1. Ga₂Pd₂O₇ [P2/m, No. 10], (001) slab: an ML model of the study of adsorption in HSE06+D4 (starting from r2SCAN's structures) energy of adsorption of oxygen from D4-corrected HSE06 3.48 eV
2. a-Ta₂O₅-PbO (molar ratio 36.1:63.9): ML-r2SCAN+rVV10 (remark: a learned potential made the glass) formation energy relative to the pure elements -2.47 eV/atom
3. Ni2Rh5Au [I4/mmm]: ML-r2SCAN shear elastic modulus 104 GPa
4. Ga₅Fe₃O₁₂ [Ia-3d, No. 230], native Fe interstitial (Feᵢ): ML-HSE06 (remark: further charges may be stable) charge-state transition level (+1/0) referenced to the VBM 3.67 eV